Estimates for ideal, clean interfaces

Task: estimate the ML-estimated r2SCAN+rVV10 result for Hf3Ge2(110)/La2SiO5(10-1) (remark: this method failed a lab check: work of separation).
Answer: ideal work of separation (W_sep) 1.68 J m⁻²

Q: What does ML-estimated r2SCAN+rVV10 give for Os(0001)/AlF3(11-20) (remark: this method failed a lab check: work of separation)?
A: The ideal work of separation (W_sep) is 0.49 J m⁻².

Task: estimate the ML-estimated r2SCAN+rVV10 result for TaGe2(10-10)/ZrRu(110).
Answer: ideal work of separation (W_sep) 3.54 J m⁻²

Task: estimate the ML-estimated r2SCAN+rVV10 result for TiB2(10-11)/LuS(100).
Answer: ideal work of separation (W_sep) 1.84 J m⁻²

Task: estimate the ML-estimated r2SCAN+rVV10 result for LaSn3(110)/Bi(01-12).
Answer: ideal work of separation (W_sep) 1.04 J m⁻²

Task: estimate the ML-estimated r2SCAN+rVV10 result for R-3m BaTiF6(01-12) on Fm-3m SrTe(100).
Answer: ideal work of separation (W_sep) 0.49 J m⁻²

Task: estimate the ML-estimated r2SCAN+rVV10 result for the Ta(110)/CaO(110) interface (remark: this method failed a lab check: a work of adhesion's change between two substrates).
Answer: separation work 1.94 J m⁻²

Task: estimate the ML-estimated r2SCAN+rVV10 result for TaSe3(001)/trigonal La2O3(0001) (remark: this method failed a lab check: work of separation).
Answer: ideal work of separation (W_sep) 0.49 J m⁻²

Q: What does ML-estimated r2SCAN+rVV10 give for Fm-3m PtIn2(111) on R-3m AgInO2(01-12) (remark: this method failed a lab check: work of separation)?
A: The ideal work of separation (W_sep) is 1.02 J m⁻².

Task: estimate the ML-estimated r2SCAN+rVV10 result for KCl(100)/MgH2(110).
Answer: ideal work of separation (W_sep) 0.28 J m⁻²

Q: What does ML-estimated r2SCAN+rVV10 give for P4/nmm BiOBr(001) on I-42m Cu2CdSnS4(001)?
A: The ideal work of separation (W_sep) is 0.35 J m⁻².

Q: What does ML-estimated r2SCAN+rVV10 give for BaO(100)/AlNbO4(001)?
A: The ideal work of separation (W_sep) is 0.86 J m⁻².